Predictions of a model fitted to DFT for possibly hypothetical materials (not first-principles results)

When BL V2LiS4 is calculated with ML-r²SCAN+rVV10 (remark: this method failed a lab check), the work of separation is 0.379 J/m².
We ran ML-DFT (r2SCAN) on the (100) surface of SrMg2Co (P-1) and found that its work function is 2.92 eV.
We ran ML-DFT (r2SCAN) on an isolated Mn solute atom in aluminum (P63/mmc, hexagonal) and found that its heat of solution from its element is -0.52 eV.
We ran ML-r²SCAN+rVV10 on monolayer MoSSe (Se side down) on Sc(10-10) and found that its unrelaxed work of separation is 2.56 J/m².
When Mn6ScSn6 (Imm2, orthorhombic) is calculated with ML-DFT (r2SCAN), the plasma frequency is 2.37 eV.
We ran ML-DFT (r2SCAN) on AlNi5Sc6 (Cmmm, orthorhombic) and found that its formation energy is -0.45 eV per atom.
When CaIn9Ni2 (P6/mmm, hexagonal) is calculated with ML-DFT (r2SCAN), the shear modulus is 14.0 GPa.
We ran ML-DFT (r2SCAN) on amorphous Zr42S38Se20 (remark: a learned potential made the glass) and found that its static dielectric constant is 21.9.
When amorphous 78SiO2·22PbO is calculated with ML-DFT (r2SCAN) (remark: a learned potential made the glass), the static dielectric constant is 6.48.
When Sr5Ag2P6 (P2) (temperature: 300) is calculated with ML-r²SCAN+rVV10, the mean lattice thermal conductivity with one isotope of each element at 300 K by the Boltzmann equation in r2SCAN is 2.00 W/(m K).
When the point defect Ta_{Hf} in B6HfO18Sr7 (R-3, rhombohedral) is calculated with ML-r²SCAN with HSE06 band edges (remark: further charges may be stable), the transition level above valence band (0/-1) is 4.82 eV.
When MnPd5Zn2 (I4/mmm, tetragonal) is calculated with ML-DFT (r2SCAN), the plasma frequency is 4.28 eV.
When Sr4LaScSb2O12 (R3) is calculated with ML-DFT (r2SCAN), the estimated band gap is 4.46 eV.
We ran ML-DFT (r2SCAN) on amorphous 34.3Sc2O3·54ZrO2·11.7Al2O3 (remark: a learned potential made the glass) and found that its static dielectric constant is 20.0.
When Al3Ga2CuPt6 (P2/m) is calculated with ML-DFT (r2SCAN), the plasma frequency is 5.68 eV.
When the point defect F_{O} in barium zirconate (R-3c, rhombohedral) (at the chemical potential limit most favorable to the defect) is calculated with ML-r²SCAN with HSE06 band edges (remark: further charges may be stable), the formation energy with Fermi level in mid gap is -1.33 eV.